Learned estimates of DFT results for real and hypothetical materials.

According to ML-DFT-r2SCAN, a neutral Ga vacancy in Ca2Zn12Ga5 [R-3m] (Ga-rich) has an E_f of 0.22 eV.